Surrogate-model predictions (not first-principles results).

[ML-DFT-r2SCAN] Sc3SiZn8 (space group R3m): elastic constant (C13) = 56 GPa
[ML-DFT-r2SCAN] Cs5FLa4O16Si4 (space group I-4): elastic constant (C13) = 55 GPa
[ML-DFT-r2SCAN] ZnCuNi9Ag (space group P-1): elastic constant (C13) = 121 GPa
[ML-DFT-r2SCAN] Ca3In4Fe8Ge4Se (space group P1): elastic constant (C13) = 45 GPa